Task: estimate the ML-r²SCAN+rVV10 result for a neutral S-site vacancy (V_{S}) in monoclinic Mg₁₆Mn₂ZnS₂₀ (Pc) (S-rich).
Answer: ΔE_f 1.9 eV

Q: What does ML-r²SCAN give for a neutral O vacancy in NiZr4O9 (P321) (O-rich)?
A: The ΔE_f is 5.4 eV.

Task: estimate the ML-r²SCAN result for a neutral O-site vacancy (V_{O}) in trigonal KTlMo₂O₈ (P3̄m1) (O-rich).
Answer: ΔE_f 2.6 eV

Q: What does ML-r²SCAN+rVV10 give for a neutral Sb vacancy in K3SbSe3 (P213) (Sb-rich)?
A: The ΔE_f is 2.3 eV.

Q: What does ML-r²SCAN+rVV10 give for a neutral Ag-site vacancy (V_{Ag}) in tetragonal AgCdAlTe₃ (P4̄) (Ag-rich)?
A: The ΔE_f is 0.6 eV.

Q: What does ML-r²SCAN give for a neutral Se-site vacancy (V_{Se}) in trigonal YScAg₂Se₂O₂ (P3) (Se-rich)?
A: The ΔE_f is 1.9 eV.

Q: What does ML-r²SCAN+rVV10 give for a neutral Bi-site vacancy (V_{Bi}) in monoclinic BiTe₃ (Pm) (Bi-rich)?
A: The ΔE_f is 1.3 eV.

Task: estimate the ML-r²SCAN result for a neutral Nb-site vacancy (V_{Nb}) in hexagonal RbNbS₂ (P6₃/mmc) (Nb-rich).
Answer: ΔE_f 3.9 eV

Q: What does ML-r²SCAN give for a neutral O-site vacancy (V_{O}) in monoclinic La₃Y₃SiSe₂N₄O₃ (C2/m) (O-rich)?
A: The ΔE_f is 6.6 eV.

Q: What does ML-r²SCAN give for a neutral Se-site vacancy (V_{Se}) in orthorhombic HfO(SeO₃) (Pnma) (Se-rich)?
A: The ΔE_f is 5.3 eV.

Q: What does ML-r²SCAN give for a neutral Ni-site vacancy (V_{Ni}) in cubic Ho₄Mg₂TaNi₃ (Pm3̄m) (Ni-rich)?
A: The ΔE_f is 1.1 eV.

Q: What does ML-r²SCAN give for a neutral Ni-site vacancy (V_{Ni}) in cubic LaNi₄P₁₂ (Im3̄) (Ni-rich)?
A: The ΔE_f is 2.0 eV.

Task: estimate the ML-r²SCAN result for a neutral N-site vacancy (V_{N}) in tetragonal CaZrAsN (P4/nmm) (N-rich).
Answer: ΔE_f 3.4 eV

Task: estimate the ML-r²SCAN result for a neutral C-site vacancy (V_{C}) in hexagonal Er₄GaC₃ (P6₃/mmc) (C-rich).
Answer: ΔE_f 0.6 eV

Q: What does ML-r²SCAN+rVV10 give for a neutral Te-site vacancy (V_{Te}) in tetragonal Ag₃SbTe₄ (I4̄2m) (Te-rich)?
A: The ΔE_f is 0.9 eV.

Q: What does ML-r²SCAN give for a neutral N-site vacancy (V_{N}) in orthorhombic Hf₄CuN₂ (Cmcm) (N-rich)?
A: The ΔE_f is 4.4 eV.

Q: What does ML-r²SCAN give for a neutral Ta-site vacancy (V_{Ta}) in tetragonal TaMo₂B₂ (P4/mbm) (Ta-rich)?
A: The ΔE_f is 2.3 eV.

Task: estimate the ML-r²SCAN result for a neutral O vacancy in PtSi2O6 (C2) (O-rich).
Answer: ΔE_f 2.8 eV

Task: estimate the ML-r²SCAN result for a neutral S-site vacancy (V_{S}) in triclinic LiCa₃SnS₃ (P1̄) (S-rich).
Answer: ΔE_f 4.9 eV

Task: estimate the ML-r²SCAN+rVV10 result for a neutral O-site vacancy (V_{O}) in monoclinic Na₂LiBiO₄ (P2/c) (O-rich).
Answer: ΔE_f 1.9 eV

Q: What does ML-r²SCAN give for a neutral Na-site vacancy (V_{Na}) in tetragonal NaAgTe (P4/nmm) (Na-rich)?
A: The ΔE_f is 2.0 eV.

Task: estimate the ML-r²SCAN result for a neutral P-site vacancy (V_{P}) in orthorhombic MoP₂ (Cmc2₁) (P-rich).
Answer: ΔE_f 2.9 eV

Task: estimate the ML-r²SCAN+U result for a neutral O-site vacancy (V_{O}) in rhombohedral Ca₃InCrO₆ (R3̄c) (O-rich).
Answer: ΔE_f 5.1 eV

Task: estimate the ML-r²SCAN result for a neutral Ga-site vacancy (V_{Ga}) in tetragonal Ga₂Al (P4/mmm) (Ga-rich).
Answer: ΔE_f 0.1 eV